P2/c Lu2WO6(001) on R-3 CaPdF6(10-11), fit 3 by ML-r2SCAN+rVV10 with HSE06 band edges → valence band offset ΔE_v (positive if lower in the substrate) 1.50 eV
Ti(Cl) alloy at 750 K by ML-r²SCAN → free energy of solute segregation to grain boundaries -0.37 eV